Surrogate-model predictions

{"compound": "wurtzite ZnO", "system": "N-on-O substitution directly beside a single Nb atom replacing Zn", "method": "surrogate HSE06", "charge-conserving binding energy for N_O(-1) + Nb_Zn(+2) → N_O–Nb_Zn(+1) [eV]": 1.7}
{"compound": "zinc-blende SiGe", "space_group": "F-43m", "system": "nearest-neighbor pair of a tantalum atom occupying a silicon site and arsenic in place of one silicon atom, an ordered alloy", "method": "surrogate HSE06", "neutral complex dissociation energy [eV]": 0.4}
{"compound": "monoclinic HfO2", "system": "complex of Cd replacing a Hf atom and substitutional N on the O sublattice", "method": "ML-predicted HSE06", "remark": "shallow levels aren't counted", "+5/+4 charge-state transition energy above the VBM [eV]": 0.22}
{"compound": "CdTe", "space_group": "F-43m", "system": "interstitial Mn atom [+3], zinc-blende", "method": "surrogate r2SCAN", "activation energy for migration [eV]": 0.76}
{"compound": "4H-SiC", "space_group": "P63mc", "system": "Mo on the C sublattice next to the Ti-on-Si substitution", "method": "ML-predicted HSE06", "pair binding energy for a Fermi level at mid-gap [eV]": 0.92}
{"compound": "Si-I", "system": "nearest-neighbour configuration of a single Cr interstitial and O at an interstitial site", "method": "surrogate HSE06", "energy lowering upon pairing, Cr_i(+1) + O_i(0) → Cr_i–O_i(+1) [eV]": 0.53}
{"compound": "TiO2", "space_group": "P42/mnm", "system": "interstitial P diffusion, rutile, charge +3", "method": "ML-r2SCAN", "migration enthalpy [eV]": 1.34}
{"compound": "zinc-blende GaP", "space_group": "F-43m", "system": "N occupying one P site as a nearest neighbour of B occupying one Ga site", "method": "surrogate HSE06", "remark": "shallow levels aren't counted", "0/-2 level relative to the VBM [eV]": 2.14}
{"compound": "α-Al2O3", "space_group": "R-3c", "system": "nearest-neighbor pair of an extra, interstitial O atom and a Cl atom occupying an O site", "method": "ML-estimated HSE06", "remark": "shallow levels aren't counted", "ε(+3/+2) referenced to the valence band edge [eV]": 0.15}
{"compound": "monoclinic ZrO2", "system": "nearest-neighbor pair of an oxygen vacancy and a Si_O substitution", "method": "ML-HSE06", "remark": "shallow levels aren't counted", "0/-1 thermodynamic level (from VBM) [eV]": 4.48}
{"compound": "α-quartz SiO2", "space_group": "P3221", "system": "interstitial Cu next to interstitial vanadium (V, which isn't a vacancy)", "method": "ML-estimated hybrid DFT (HSE06)", "binding energy (positive if they attract) (Fermi level at the valence band's top) [eV]": -2.08}
{"compound": "zinc-blende InP", "space_group": "F-43m", "system": "complex of a F_i interstitial and a nickel atom at an interstitial site", "method": "ML-estimated HSE06", "energy lowering upon pairing, F_i(-1) + Ni_i(+1) → F_i–Ni_i(0) [eV]": 0.6}
{"compound": "Ge", "system": "Fe on Ge moving with a neighbouring V_Ge carrying total charge 0, diamond-cubic", "method": "ML-HSE06", "energy barrier for diffusion (excluding formation) [eV]": 1.07}
{"compound": "wurtzite AlN", "system": "In_Al-N_i pair", "method": "estimated HSE06", "remark": "shallow levels aren't counted", "transition level above valence band (+1/0) [eV]": 2.15}
{"compound": "Ru", "system": "Hf_Ru + V_Ru complex, hcp", "method": "ML-predicted r2SCAN", "migration barrier [eV]": 2.51}
{"compound": "HfZrO4", "space_group": "Pc", "system": "Zr monovacancy directly beside substitutional Sr on the Hf site, an ordered alloy", "method": "ML-predicted HSE06", "binding energy (positive if they attract) (between neutral defects) [eV]": 1.81}
{"compound": "MoS2", "space_group": "P63/mmc", "system": "W migration by the interstitial mechanism, bulk 2H, charge +1", "method": "estimated r2SCAN", "rate-limiting migration barrier [eV]": 1.3}
{"compound": "bixbyite In2O3", "space_group": "Ia-3", "system": "calcium atom occupying an indium site next to a copper atom at an interstitial site", "method": "ML-estimated HSE06", "remark": "shallow levels aren't counted", "distance of the +2/+1 level below the conduction band [eV]": 1.97}
{"compound": "quartz-type GeO2", "system": "Al_Ge-Sr_Ge pair", "method": "ML-HSE06", "binding energy for Al_Ge(0) + Sr_Ge(+1) → Al_Ge–Sr_Ge(+1) [eV]": 1.82}
{"compound": "tetragonal SrTiO3", "system": "Na on Sr's site next to Si on Sr's site", "method": "ML-predicted HSE06", "E_B (neutral) [eV]": 2.64}
{"compound": "diamond", "system": "O at a site normally held by C with an interstitial Mn atom as its nearest neighbour", "method": "ML-HSE06", "binding energy when E_F lies at mid-gap [eV]": 4.29}
{"compound": "β-Si3N4", "space_group": "P63/m", "system": "nearest-neighbour pair of an extra Si atom between lattice sites and Sr substituting for Si", "method": "surrogate HSE06", "remark": "shallow levels aren't counted", "transition level for -2/-4 relative to the VBM [eV]": 5.49}
{"compound": "MgO", "space_group": "Fm-3m", "system": "Ca on Mg's site next to La on Mg's site", "method": "ML-predicted HSE06", "binding energy (positive if they attract) (Ca_Mg(0) + La_Mg(+1) → Ca_Mg–La_Mg(+1)) [eV]": -0.03}
{"compound": "wurtzite GaN", "system": "tungsten at a gallium site beside tin at a gallium site", "method": "ML-predicted HSE06", "binding energy, neutral complex from neutral partners [eV]": 0.12}
{"compound": "hexagonal La2O3", "system": "Ca substituting for La directly beside the Mn_La substitutional defect", "method": "ML-predicted HSE06", "pair binding energy (Ca_La(-1) + Mn_La(0) → Ca_La–Mn_La(-1)) [eV]": 0.2}
{"compound": "beta-Ga2O3", "system": "Na substituting for Ga next to a Fe interstitial", "method": "ML-HSE06", "stabilization energy of the pair in Na_Ga(0) + Fe_i(+2) → Na_Ga–Fe_i(+2) [eV]": 1.08}
{"compound": "CuAu-type InGaAs2", "system": "P atom occupying an In site next to Ti on the Ga site, an ordered alloy", "method": "estimated HSE06", "binding energy, neutral complex from neutral partners [eV]": 0.25}
{"compound": "cubic CeO2", "system": "single Si atom replacing O as a nearest neighbour of the Ni-on-Ce substitution", "method": "surrogate HSE06", "binding energy with pair and constituents neutral [eV]": 4.55}
{"compound": "rutile SnO2", "space_group": "P42/mnm", "system": "complex of O substituting for Sn and Te replacing an O atom", "method": "ML-HSE06", "binding energy of the pair in charge state 0 [eV]": 2.4}
{"compound": "zinc-blende GaAs", "system": "Mo at a site normally held by Ga directly beside a single N atom replacing As", "method": "estimated HSE06", "binding energy (positive if they attract) (Mo_Ga(-1) + N_As(0) → Mo_Ga–N_As(-1)) [eV]": 0.56}
{"compound": "Al", "space_group": "Fm-3m", "system": "Y_Al–V_Al pair, fcc", "method": "estimated r2SCAN", "hopping barrier for long-range diffusion [eV]": 1.23}
{"compound": "cubic BN", "system": "C at an interstitial site with the Cl_N substitutional defect as its nearest neighbour", "method": "surrogate HSE06", "remark": "shallow levels aren't counted", "transition level above valence band (+3/+2) [eV]": 0.15}